ML-DFT-r2SCAN predicts that Na3Ga2AlSe6 (I-4) (at 300 K) has a lattice thermal conductivity without isotope scattering of 0.76 W/m·K.
ML-DFT-r2SCAN gives Li3Mg2F7 (I4/mmm) (remark: without LO-TO splitting) a highest-frequency Γ mode without LO–TO splitting of 572 cm-1.
ML-DFT-r2SCAN predicts that an amorphous SiO2–HfO2 dielectric stack incorporating a layer of Ac–Sr–O with cation fractions of 50% Ac and 50% Sr (remark: a learned potential made the glass; this method failed a lab check; the HfO2 is largely crystalline) has a threshold voltage shift of -0.920 V.
ML-DFT-r2SCAN predicts that ScZr (Pmma) has a bulk elastic modulus of 72 GPa.